Estimates, from a fitted model

# ML-estimated Debye characteristic temperature [kelvin]; ML-estimated bulk modulus [GPa]; ML-estimated thermal expansion coefficient [×10⁻⁶ K⁻¹]; ML-estimated atomic volume Ω [Å³]
SrMn13, 379 100 17.9 14.37
Lu0.09Sc0.91MnSi (Pnma), 461 110 12.6 16.33
Cu0.05Pd0.98Pt0.02Te2, 210 63 13.6 23.9
Ba2YBi2Se2O4, 230 59 14.8 21.7
SrRuGa3, 297 77 13.7 19.61
BiTbRh3.5S2, 245 130 11.0 17.84
Si0.4Al0.6, 473 79 11.5 18.72
PrO2C2, 358 80 12.6 13.64